Surrogate-model predictions

With ML-r²SCAN+rVV10, we obtain for Pt₃Sn(111) in contact with SrMoO₃(110) (remark: this method has passed no lab check, and failed one on pairs that react) a separation work of 1.51 J/m².

Calculations on body-centered tetragonal In(101) on a cubic SrCl₂(110) substrate with ML-r²SCAN+rVV10 (remark: this method failed a lab check: work of separation) yield an ideal work of separation (W_sep) of 0.3 J/m².

Calculations on cubic MgPd(111) on a trigonal Co₂AlSi₂(0001) substrate with ML-r²SCAN+rVV10 yield an ideal work of separation (W_sep) of 2.98 J/m².

Calculations on orthorhombic Mo₂C(010) on a hexagonal Ta₂GaC(0001) substrate with ML-r²SCAN+rVV10 yield an ideal work of separation (W_sep) of 5.25 J/m².